{"formula": "a-GeSeS (atomic ratio Ge:Se:S = 21:25:54)", "xc": "ML-r2SCAN+rVV10", "remark": "a learned potential made the glass", "mass density ρ_m [g cm⁻³]": 3.00}
{"formula": "amorphous Al₀.₅Hf₀.₅O₁.₂₇N₀.₃₂–4H-SiC interface", "xc": "ML-r2SCAN with hybrid band edges", "remark": "a learned potential made the glass; this method failed a lab check", "electron tunneling barrier [eV]": 0.65}